Calculated results with some random noise added

beta-Si3N4, P on Si's site next to Ti on Si's site
functional: approximate HSE06
remark: some electrons of P_Si–Ti_Si(-3) may be the host's own; some electrons of P_Si–Ti_Si(-4) may be the host's own; P_Si–Ti_Si(-4) may not be converged
-3/-4 level relative to the VBM: 5.5 eV

2H-WSe2, N at a site normally held by Se directly beside one O atom in place of a host Se atom
functional: approximate HSE06
remark: N_Se–O_Se(+1) has its parts in two layers; at or just beyond a band edge in HSE06
thermodynamic +1/0 level above the valence band: -0.03 eV

hafnon, HfSiO4, B_Si-Si_Hf complex
functional: approximate HSE06
remark: the host may rearrange around B_Si–Si_Hf(+2)
transition level above valence band (+2/0): 0.4 eV

monoclinic HfO2, In substituting for Hf immediately neighbouring Cu at an interstitial site
functional: approximate HSE06
remark: the host may rearrange around In_Hf–Cu_i(-2)
0/-2 ionization level above the VBM: 4.92 eV

w-AlN, Ti on Al's site next to Zr on Al's site
functional: approximate HSE06
thermodynamic charge transition level (-1/-2) from the valence band: 5.36 eV

wurtzite GaN, C on the Ga site paired with a Si atom occupying a Ga site
functional: approximate HSE06
remark: at or just beyond a band edge in HSE06
+1/0 level, VBM-referenced: 3.24 eV

rutile GeO2, N substituting for O paired with one As atom in place of a host Ge atom at nearest-neighbour distance
functional: approximate HSE06
remark: As_Ge–N_O(+4) has rearranged away from the named sites; As_Ge–N_O(+4) may not be converged
(+4/+1) level measured from the valence band maximum: 0.06 eV

zinc-blende ZnS, extra, interstitial hydrogen atom
functional: approximate HSE06
position of the +1/-1 level above the VBM: 2.11 eV

β-Ga2O3, N occupying one O site with Mg substituting for Ga as its nearest neighbour
functional: approximate HSE06
remark: Mg_Ga–N_O(+1) is lower with its parts further apart; Mg_Ga–N_O(+1) has rearranged away from the named sites; the host may rearrange around Mg_Ga–N_O(+1)
thermodynamic +1/0 level above the valence band: 2.27 eV

bixbyite Y2O3, Hf atom occupying an Y site next to interstitial O
functional: approximate HSE06
thermodynamic -1/-2 level above the valence band: 5.51 eV

4H-SiC (P63mc), F at a site normally held by C next to substitutional C on the Si site
functional: approximate HSE06
ε(+1/0) − E_V: 1.06 eV

diamond-cubic Ge (Fd-3m), boron at a germanium site paired with a germanium vacancy
functional: approximate HSE06
thermodynamic -1/-2 level above the valence band: 0.75 eV

rutile TiO2 (P42/mnm), nearest-neighbour configuration of substitutional Nb on the Ti site and a single F atom replacing O
functional: approximate HSE06
remark: sensitive to the host's soft mode
transition level above valence band (+2/+1): 2.96 eV

cubic Sc2O3 (Ia-3), Al_Sc-H_i pair
functional: approximate HSE06
remark: Al_Sc–H_i(-1) is lower with its parts further apart
+1/-1 thermodynamic level (from VBM): 4.71 eV

molybdenite (MoS2) (P63/mmc), vacancy on the Mo sublattice and the P-on-S substitution on neighbouring sites
functional: approximate HSE06
remark: P_S–v_Mo(+1) can rearrange into a lower defect; P_S–v_Mo(0) can rearrange into a lower defect; P_S–v_Mo can rearrange into a lower defect; at or just beyond a band edge in HSE06
transition level above valence band (+1/0): -0.07 eV

HfZrO4 (Pc), N substituting for O next to Y on the Zr site, an ordered alloy
functional: approximate HSE06
remark: the host may rearrange around N_O–Y_Zr(+6); N_O–Y_Zr(+6) may not be converged; the host may rearrange around N_O–Y_Zr(+4); N_O–Y_Zr(+4) may not be converged
+6/+4 charge-state transition energy above the VBM: 0.87 eV

corundum (Al2O3), nearest-neighbor pair of a Ti atom occupying an Al site and La replacing an Al atom
functional: approximate HSE06
ε(+3/+2) referenced to the valence band edge: -0.24 eV

monoclinic ZrO2, Sr on the Zr site next to a Ta_Zr substitution
functional: approximate HSE06
remark: the host may rearrange around Sr_Zr–Ta_Zr(+1)
ε(+1/-1) − E_V: 1.13 eV

periclase (MgO), fluorine on the oxygen site next to scandium substituting for magnesium
functional: approximate HSE06
transition level above valence band (+1/0): 6.81 eV

zircon, ZrSiO4, N on O's site
functional: approximate HSE06
thermodynamic 0/-1 level above the valence band: 2.84 eV

diamond, V_C-H_i complex
functional: approximate HSE06
ε(-1/-2) above the valence band maximum: 4.72 eV

bulk hexagonal BN, C on B's site next to C on B's site
functional: approximate HSE06
E(+1/0) − E_VBM: 3.84 eV

zinc-blende ZnSe (F-43m), Li atom occupying a Zn site beside Li at a Zn site
functional: approximate HSE06
energy of the 0/-2 transition above the valence band top: 0.76 eV

α-quartz SiO2, Al_Si-C_Si pair
functional: approximate HSE06
transition level above valence band (0/-1): 2.16 eV